Crystal  Space group  System  Theory  Remark  Result
HgxCd1−xTe (x = 0.25)/HgxCd1−xTe (x = 0.5625) heterostructure (substrate: CdTe(001))  -  -  ML-HSE06 + spin-orbit coupling  this method failed a lab check  ΔEv (Hg0.25Cd0.75Te relative to Hg0.5625Cd0.4375Te) -0.15 eV
ZrRu12  No. 5  -  ML-r2SCAN meta-GGA  -  heat of formation 0.00 eV atom⁻¹
IrZnAu2  No. 136  -  ML-r2SCAN meta-GGA  -  heat of formation -0.02 eV atom⁻¹
Fe in Mo at 700 K  -  -  ML-r2SCAN meta-GGA  -  ΔG_seg (bulk → GB) -0.62 eV
amorphous Ge25Sb6S69  -  -  an ML model of a learned potential  -  mass density 2.60 g/cc
1L-GeS/Td-MoTe2 interface  -  -  ML-r2SCAN+rVV10 with HSE06 band edges  this method failed a lab check  barrier height ΦBn 1.64 eV
GeTa2O6  No. 15  -  ML-DD-r2SCANH with spin-orbit coupling  -  estimated Eg 3.85 eV
NiHC5O4  C2/m  -  ML-HSE06 hybrid DFT  -  estimated Eg 3.28 eV
Ta2NbPt8  No. 12  (100) face  ML-r2SCAN meta-GGA  -  work function φ 4.95 eV
ZnTl3AsSe4  No. 1  -  ML-r2SCAN+rVV10  -  static dielectric constant κ 21.1
ReRu2IrSi6  No. 60  -  ML-r2SCAN and r2SCAN+rVV10  -  static dielectric constant κ 47.6
Bi (elemental bismuth)  No. 166  Ir at infinite dilution  ML-r2SCAN+rVV10  -  enthalpy of solution from the pure element 1.92 eV
Sr4HfN4  P-1  (01-1) surface  ML-r2SCAN meta-GGA  -  valence band maximum below the vacuum level 1.93 eV
SrZnSn2O6  No. 146  -  ML-HSE06 hybrid DFT  -  estimated Eg 3.49 eV
Sr2GeO  No. 63  (130) face  ML-r2SCAN meta-GGA  -  surface energy σ 0.56 J m-2
VGe2/CdS(10-10)  -  -  ML-r2SCAN meta-GGA  -  interfacial energy per unit area (γ_int) 1.02 J m-2